Machine-learning estimates, not calculations

## monoclinic HfO2, Lu_Hf-N_O pair
ML-predicted HSE06 results
fixed-charge binding energy (q = +1): 0.68 eV